{"formula": "AlAs–In₀.₁₂₅Al₀.₈₇₅As₀.₆₈₇₅Sb₀.₃₁₂₅ heterointerface, (001) orientation, at the in-plane lattice constant of AlAs", "xc": "ML-HSE06 with spin–orbit coupling", "remark": "this method failed a lab check", "conduction band lineup (In₀.₁₂₅Al₀.₈₇₅As₀.₆₈₇₅Sb₀.₃₁₂₅ measured from AlAs) [eV]": -0.02}
{"formula": "Hg0.25Cd0.75Se0.0625Te0.9375/CdTe on CdTe(001)", "xc": "ML-HSE06 with spin–orbit coupling", "remark": "this method failed a lab check", "conduction band lineup (CdTe measured from Hg₀.₂₅Cd₀.₇₅Se₀.₀₆₂₅Te₀.₉₃₇₅) [eV]": 0.41}
{"formula": "AlₓGa₁₋ₓAs (x = 0.375)–AlAs heterointerface, (001) orientation, at the in-plane lattice constant of In₀.₂₅Al₀.₇₅As", "xc": "ML-HSE06 with spin–orbit coupling", "remark": "this method failed a lab check", "conduction band lineup (AlAs measured from Al₀.₃₇₅Ga₀.₆₂₅As) [eV]": -0.08}
{"formula": "InₓGa₁₋ₓAs (x = 0.1875)–In₀.₃₁₂₅Al₀.₆₈₇₅As₀.₇₅P₀.₂₅ heterointerface, (001) orientation, at the in-plane lattice constant of In₀.₇₅Al₀.₂₅As", "xc": "ML-HSE06 with spin–orbit coupling", "remark": "this method failed a lab check", "conduction band lineup (In₀.₃₁₂₅Al₀.₆₈₇₅As₀.₇₅P₀.₂₅ measured from In₀.₁₈₇₅Ga₀.₈₁₂₅As) [eV]": 0.73}
{"formula": "Si0.5Ge0.5/Si0.34375Ge0.65625 on Ge(001)", "xc": "ML-HSE06 with spin–orbit coupling", "remark": "this method failed a lab check", "conduction band lineup (Si₀.₃₄₃₇₅Ge₀.₆₅₆₂₅ measured from Si₀.₅Ge₀.₅) [eV]": 0.15}
{"formula": "InₓGa₁₋ₓAs (x = 0.6875)–In₀.₅Al₀.₃₇₅Ga₀.₁₂₅As₀.₈₇₅P₀.₁₂₅ heterointerface, (110) orientation, at the in-plane lattice constant of GaAs", "xc": "ML-HSE06 with spin–orbit coupling", "remark": "this method failed a lab check", "conduction band lineup (In₀.₅Al₀.₃₇₅Ga₀.₁₂₅As₀.₈₇₅P₀.₁₂₅ measured from In₀.₆₈₇₅Ga₀.₃₁₂₅As) [eV]": 0.48}
{"formula": "In0.625Ga0.375As0.9375Sb0.0625/In0.6875Al0.3125As on GaSb(110)", "xc": "ML-HSE06 with spin–orbit coupling", "remark": "this method failed a lab check", "conduction band lineup (In₀.₆₈₇₅Al₀.₃₁₂₅As measured from In₀.₆₂₅Ga₀.₃₇₅As₀.₉₃₇₅Sb₀.₀₆₂₅) [eV]": 0.35}
{"formula": "In0.9375Ga0.0625As/AlAs0.75Sb0.25 on InP(110)", "xc": "ML-HSE06 with spin–orbit coupling", "remark": "this method failed a lab check", "conduction band lineup (AlAs₀.₇₅Sb₀.₂₅ measured from In₀.₉₃₇₅Ga₀.₀₆₂₅As) [eV]": 0.92}
{"formula": "GaP₁₋ₓSbₓ (x = 0.5625)–AlAs heterointerface, (110) orientation, at the in-plane lattice constant of InP", "xc": "ML-HSE06 with spin–orbit coupling", "remark": "this method failed a lab check", "conduction band lineup (AlAs measured from GaP₀.₄₃₇₅Sb₀.₅₆₂₅) [eV]": 0.03}
{"formula": "Al₀.₄₃₇₅Ga₀.₅₆₂₅As₀.₆₂₅P₀.₃₇₅–GaAs heterointerface, (001) orientation, at the in-plane lattice constant of AlAs₀.₆₂₅P₀.₃₇₅", "xc": "ML-HSE06 with spin–orbit coupling", "remark": "this method failed a lab check", "conduction band lineup (GaAs measured from Al₀.₄₃₇₅Ga₀.₅₆₂₅As₀.₆₂₅P₀.₃₇₅) [eV]": -0.15}
{"formula": "AlₓGa₁₋ₓP (x = 0.125)–Al₀.₈₇₅Ga₀.₁₂₅As₀.₈₁₂₅P₀.₁₈₇₅ heterointerface, (001) orientation, at the in-plane lattice constant of Si", "xc": "ML-HSE06 with spin–orbit coupling", "remark": "this method failed a lab check", "conduction band lineup (Al₀.₈₇₅Ga₀.₁₂₅As₀.₈₁₂₅P₀.₁₈₇₅ measured from Al₀.₁₂₅Ga₀.₈₇₅P) [eV]": -0.17}
{"formula": "GaAs₁₋ₓSbₓ (x = 0.625)–Ge heterointerface, (110) orientation, at the in-plane lattice constant of Si", "xc": "ML-HSE06 with spin–orbit coupling", "remark": "this method failed a lab check", "conduction band lineup (Ge measured from GaAs₀.₃₇₅Sb₀.₆₂₅) [eV]": 0.11}
{"formula": "AlAs–GaP₁₋ₓSbₓ (x = 0.3125) heterointerface, (110) orientation, at the in-plane lattice constant of GaAs", "xc": "ML-HSE06 with spin–orbit coupling", "remark": "this method failed a lab check", "conduction band lineup (GaP₀.₆₈₇₅Sb₀.₃₁₂₅ measured from AlAs) [eV]": 0.25}
{"formula": "AlAs0.125Sb0.875/InP on InP(001)", "xc": "ML-HSE06 with spin–orbit coupling", "remark": "this method failed a lab check", "conduction band lineup (InP measured from AlAs₀.₁₂₅Sb₀.₈₇₅) [eV]": -0.60}
{"formula": "In₀.₆₂₅Al₀.₃₇₅As₀.₇₅P₀.₂₅–In₀.₃₇₅Ga₀.₆₂₅As₀.₈₁₂₅Sb₀.₁₈₇₅ heterointerface, (001) orientation, at the in-plane lattice constant of InAs", "xc": "ML-HSE06 with spin–orbit coupling", "remark": "this method failed a lab check", "conduction band lineup (In₀.₃₇₅Ga₀.₆₂₅As₀.₈₁₂₅Sb₀.₁₈₇₅ measured from In₀.₆₂₅Al₀.₃₇₅As₀.₇₅P₀.₂₅) [eV]": -0.43}
{"formula": "GaAs0.1875P0.8125/AlAs0.625P0.375 on GaAs0.75Sb0.25(001)", "xc": "ML-HSE06 with spin–orbit coupling", "remark": "this method failed a lab check", "conduction band lineup (AlAs₀.₆₂₅P₀.₃₇₅ measured from GaAs₀.₁₈₇₅P₀.₈₁₂₅) [eV]": -0.08}
{"formula": "AlAs₁₋ₓSbₓ (x = 0.875)–InₓGa₁₋ₓP (x = 0.5625) heterointerface, (001) orientation, at the in-plane lattice constant of GaSb", "xc": "ML-HSE06 with spin–orbit coupling", "remark": "this method failed a lab check", "conduction band lineup (In₀.₅₆₂₅Ga₀.₄₃₇₅P measured from AlAs₀.₁₂₅Sb₀.₈₇₅) [eV]": -0.87}
{"formula": "Al₀.₅Ga₀.₅As₀.₆₂₅Sb₀.₃₇₅–InAs heterointerface, (001) orientation, at the in-plane lattice constant of In₀.₂₅Al₀.₇₅Sb", "xc": "ML-HSE06 with spin–orbit coupling", "remark": "this method failed a lab check", "conduction band lineup (InAs measured from Al₀.₅Ga₀.₅As₀.₆₂₅Sb₀.₃₇₅) [eV]": -0.75}
{"formula": "GaAs–Ge₁₋ₓSnₓ (x = 0.09375) heterointerface, (001) orientation, at the in-plane lattice constant of InP", "xc": "ML-HSE06 with spin–orbit coupling", "remark": "this method failed a lab check", "conduction band lineup (Ge₀.₉₀₆₂₅Sn₀.₀₉₃₇₅ measured from GaAs) [eV]": -0.16}
{"formula": "Al0.8125Ga0.1875As0.6875P0.3125/In0.25Al0.75P on InAs(001)", "xc": "ML-HSE06 with spin–orbit coupling", "remark": "this method failed a lab check", "conduction band lineup (In₀.₂₅Al₀.₇₅P measured from Al₀.₈₁₂₅Ga₀.₁₈₇₅As₀.₆₈₇₅P₀.₃₁₂₅) [eV]": -0.01}
{"formula": "In₀.₂₅Al₀.₅₆₂₅Ga₀.₁₈₇₅As–In₀.₃₇₅Ga₀.₆₂₅As₀.₇₅P₀.₂₅ heterointerface, (110) orientation, at the in-plane lattice constant of In₀.₃₁₂₅Al₀.₂₅Ga₀.₄₃₇₅As", "xc": "ML-HSE06 with spin–orbit coupling", "remark": "this method failed a lab check", "conduction band lineup (In₀.₃₇₅Ga₀.₆₂₅As₀.₇₅P₀.₂₅ measured from In₀.₂₅Al₀.₅₆₂₅Ga₀.₁₈₇₅As) [eV]": -0.49}
{"formula": "In₀.₃₇₅Al₀.₆₂₅As₀.₆₂₅P₀.₃₇₅–InP heterointerface, (001) orientation, at the in-plane lattice constant of InP", "xc": "ML-HSE06 with spin–orbit coupling", "remark": "this method failed a lab check", "conduction band lineup (InP measured from In₀.₃₇₅Al₀.₆₂₅As₀.₆₂₅P₀.₃₇₅) [eV]": -0.47}
{"formula": "AlAs₁₋ₓPₓ (x = 0.1875)–Si heterointerface, (110) orientation, at the in-plane lattice constant of Ge", "xc": "ML-HSE06 with spin–orbit coupling", "remark": "this method failed a lab check", "conduction band lineup (Si measured from AlAs₀.₈₁₂₅P₀.₁₈₇₅) [eV]": -0.38}
{"formula": "GaSb–CdₓMg₁₋ₓSe (x = 0.4375) heterointerface, (001) orientation, at the in-plane lattice constant of CdSe", "xc": "ML-HSE06 with spin–orbit coupling", "remark": "this method failed a lab check", "conduction band lineup (Cd₀.₄₃₇₅Mg₀.₅₆₂₅Se measured from GaSb) [eV]": -0.16}